* W3Sr2O8 (Cm): ML-r2SCAN+U estimated least direct gap with spin-orbit coupling 1.85 eV
* KNb5O13 (Pbcm): ML-r2SCAN estimated least direct gap with spin-orbit coupling 3.13 eV
* Y2Te4SO14 (P-1): ML-HSE06 estimated least direct gap with spin-orbit coupling 4.94 eV
* Pd3PbO8 (Pm): ML-HSE06 estimated least direct gap with spin-orbit coupling 2.04 eV
* As2SSe2 (R-3m): ML-HSE06 estimated least direct gap with spin-orbit coupling 0.87 eV
* Hf3Al2W3N10 (P-1): ML-GW (G₀W₀@r2SCAN) estimated least direct gap with spin-orbit coupling 1.35 eV
* KAsP (Pm): ML-HSE06 estimated least direct gap with spin-orbit coupling 1.47 eV
* C21H13CdNO4 (P-1): ML-r2SCAN+rVV10 estimated least direct gap with spin-orbit coupling 2.74 eV